These calculated values have been blurred a little, so none is exact

| formula | case | functional | remark | binding energy (positive if they attract) (Ca_Hf(0) + Ti_Hf(+1) → Ca_Hf–Ti_Hf(+1)) [eV] |
|---|---|---|---|---|
| monoclinic HfO2 | Ca on Hf's site next to Ti on Hf's site | approximate HSE06 | the host may rearrange around Ca_Hf–Ti_Hf(+1); the host may rearrange around Ca_Hf(0) | 1.25 |